# Machine-learning estimates for known or invented materials (not simulated directly)

## a-B2O3/InGaP2
ML-r²SCAN with hybrid band edges results
remark: a learned potential made the glass; this method failed a lab check
conduction band discontinuity (B2O3 relative to InGaP2): 4.40 eV

## amorphous SiO2/HfO2 with an oxide layer of 75% Ba and 25% Pm
ML-DFT-r2SCAN results
remark: a learned potential made the glass; this method failed a lab check; the HfO2 is largely crystalline
threshold voltage shift ΔV_th: -1.193 V

## Cd(0001) bonded to TiO2-terminated BaTiO3(001)
ML-r²SCAN+rVV10 results
remark: this method failed a lab check
separation work: 0.73 J m-2

## rhombohedral HgCuB3 in R-3c
ML-DFT-r2SCAN results
mean linear CTE at 300 K: 11.9 10⁻⁶/K

## melt-quenched amorphous 65.1HfO2-18.3Al2O3-16.6ZrO2 (mol%)
ML-r²SCAN with HSE06's shift results
remark: a learned potential made the glass; this method failed a lab check
predicted E_Tauc: 5.47 eV

## triclinic K3Ga10Sb3Te6As6Se6 in P1
ML-r²SCAN+rVV10 results
remark: without LO-TO splitting
maximum zone-center phonon frequency (no LO-TO splitting): 281 1/cm

## monoclinic MgCa2S3 in Cc, T/K = 300
ML-DFT-r2SCAN results
lattice thermal conductivity κ_pure of isotopically pure material: 5.6 W/m·K

## P-6m2 WN(0001) on Cmc21 SrZnF4(110)
ML-r²SCAN+rVV10 with HSE06 band edges results
remark: this method failed a lab check
n-SBH: 2.10 eV

## rhombohedral Y2AlIr3(10-14) in R-3m
ML-DFT-r2SCAN results
work function Φ: 3.61 eV

## trigonal CoSO4(10-14) in P3_121, from the bulk band edges
ML-DFT-HSE06 results
ionization potential (IP): 8.74 eV

## triclinic ScSeO in P-1
ML-DFT-r2SCAN results
E_form: -2.60 eV per atom

## largely disordered Al3Ir gate on a-HfO2, with 4.5 O/nm² at the interface
ML-DFT-r2SCAN results
remark: a learned potential made the glass; this method failed a lab check
Φ_m,eff: 3.54 eV

## tetragonal Ca2Ag4CoAs3 in P4/mmm
ML-DFT-r2SCAN results
unscreened plasma frequency: 2.69 eV

## tetragonal ZnP2(110) in P4_32_12, from the bulk band edges
ML-DFT-r2SCAN results
ionization potential (IP): 5.27 eV

## melt-quenched amorphous 73.9Nb2O5-26.1HfO2 (mol%)
ML-r²SCAN+rVV10 results
remark: a learned potential made the glass
per-atom formation energy: -2.97 eV per atom

## GaAsP (P content 6.25%)–ZnSTe (Te content 50%) heterointerface on GaAs(110)
ML-HSE06 + SOC results
remark: this method failed a lab check
conduction-band offset (ZnS0.5Te0.5 minus GaAs0.9375P0.0625): 0.44 eV

## monoclinic Pd3PaO6 in Cm
ML-r²SCAN, with HSE06's ε∞ results
static dielectric constant κ: 18.3

## orthorhombic TlAgTe(100)/cubic BaO(100), fit 2
ML-r²SCAN+rVV10 with HSE06 band edges results
valence-band offset (TlAgTe minus BaO): 1.03 eV

## AlPSb (Sb content 25%)–GaAs0.0625P0.75Sb0.1875 heterointerface on Cd0.625Mg0.375S(110)
ML-HSE06 + SOC results
remark: this method failed a lab check
conduction-band offset (GaAs0.0625P0.75Sb0.1875 minus AlP0.75Sb0.25): 0.07 eV

## rhombohedral PoSe2 in R-3m, point defect As_Se
ML-DFT-HSE06 results
remark: further charges may be stable
(0/-) defect level above the top of the valence band: 0.09 eV

## cubic Cs2MoCl6(331) in Fm-3m, from the bulk band edges
ML-DFT-HSE06 results
ionization potential (IP): 6.74 eV

## monoclinic TaH4FePO4·H2O in Pc
ML-r²SCAN+U+rVV10 results
remark: without LO-TO splitting
maximum zone-center phonon frequency (no LO-TO splitting): 3413 1/cm

## orthorhombic La3Pd2Ga2Si4 in Immm
ML-DFT-r2SCAN results
bulk modulus B: 98 GPa

## melt-quenched amorphous Zr18In6Se76
ML-r²SCAN with HSE06's shift results
remark: a learned potential made the glass; this method failed a lab check
predicted E_Tauc: 1.52 eV

## monoclinic C8H18N2O4(10-1) in C2/m
ML-r²SCAN+rVV10 results
ionization potential (IP): 5.83 eV

## melt-quenched amorphous B50P25Nb25
ML-DFT-r2SCAN results
remark: a learned potential made the glass
density: 5.44 g/cm³

## P42/mnm ZnSb2O6(100) on P42/mnm SnO2(100), fit 2
ML-r²SCAN+rVV10 with HSE06 band edges results
valence-band offset (ZnSb2O6 minus SnO2): 0.00 eV

## Y2NiPtGa4 in Amm2
ML-DFT-r2SCAN results
unscreened plasma frequency: 3.94 eV

## In0.6875Ga0.3125As0.625Sb0.375–InGaSb (In content 50%) heterointerface on GaSb(001)
ML-HSE06 + SOC results
remark: this method failed a lab check
valence-band offset (In0.6875Ga0.3125As0.625Sb0.375 minus In0.5Ga0.5Sb): -0.43 eV

## tetragonal Cs2Sr2BiSb in P4mm
ML-r²SCAN+rVV10 results
CBM effective mass: 0.242 m_e

## orthorhombic BaHfWO6 in Cmmm
ML-DFT-r2SCAN results
elastic shear modulus: 53 GPa

## two-layer Th2ZrS6 slab
ML-r²SCAN+rVV10 results
remark: this method failed a lab check
work of adhesion (W_ad): 0.329 J m-2